The following values are all machine-learning estimates of the named functional's results, rather than calculations or measurements. Some random noise has been added.

For the Zr₅Ge₃/germanium(111) heterointerface hosting arsenic substituting for Ge (remark: an idealized interface), we find the ML-DFT-r2SCAN best-site segregation energy to be -1.9 eV.
ML-DFT-r2SCAN | the sulfur-on-Si substitution at the interface between TiCu and silicon(001) (remark: an idealized interface) | segregation energy (minimum dopant energy over interface sites minus its energy within the semiconductor) | -2.8 eV
Question: For phosphorus substituting for Si at the Hf₃Si₂/silicon(001) interface (remark: an idealized interface), what is the segregation energy in ML-DFT-r2SCAN? Answer: -0.9 eV.
We consider one titanium atom in an interstitial position placed at the aluminum (fcc)-on-silicon(110) interface (remark: an idealized interface), for which the ML-DFT-r2SCAN segregation energy (best interface site versus semiconductor bulk, negative values favour pile-up) is about -1.71 eV.
